Compound; Space group; Method; IR intensity of the most intense mode [km/mol]
RaNpP2O8; C2/c; ML-r²SCAN and HSE06; 2306
SrSiSnO6; P-31c; ML-r²SCAN and HSE06; 2601
Cs2Ge2S5; C2/c; ML-r²SCAN+rVV10 and r²SCAN; 263
GaCsTe2; I4/mcm; ML-r²SCAN+rVV10 and r²SCAN; 273
Ba11RaTe4O24; I41/a; ML-DFT (r2SCAN); 3432
Rb4GeO4; P21/c; ML-DFT (r2SCAN); 540
HoBO3; P-1; ML-PBEsol+U; 1066
RaAcScSe4; C2/m; ML-r²SCAN+rVV10 and r²SCAN; 484
ScCoY2O6; P21/c; ML-r²SCAN+U and HSE06; 1166
NiK4P2S8; P-1; ML-r²SCAN+rVV10 and r²SCAN; 904
MgKSb; P4/nmm; ML-DFT (r2SCAN); 356
SnCu2SeS2; Cmc21; ML-r²SCAN+rVV10 and r²SCAN; 253
AgErBaSe3; Cmcm; ML-r²SCAN+rVV10 and r²SCAN; 362
C5H11MnBiO6; Cc; ML-r²SCAN+U+rVV10 and HSE06; 1263
KMnW2O8; P-1; ML-DFT (r2SCAN); 2476
InMg2BiO6; R3; ML-DFT (r2SCAN); 1758
RbKSb7S11; R32; ML-r²SCAN+rVV10 and r²SCAN; 2352
Eu4OI6; P63mc; ML-r²SCAN+rVV10 and HSE06; 706
HfGaAsO6; P42nm; ML-DFT (r2SCAN); 2237
Ba4Bi2O9; P-1; ML-DFT (r2SCAN); 1055
ScSbS3; P21/m; ML-r²SCAN+rVV10 and r²SCAN; 900
Li2MnP2O3F7; R3m; ML-r²SCAN+U and HSE06; 1636
Rb2CdSmS4H; P-1; ML-r²SCAN+rVV10 and r²SCAN; 343
WAlAuO6; P2/c; ML-DFT (r2SCAN); 1881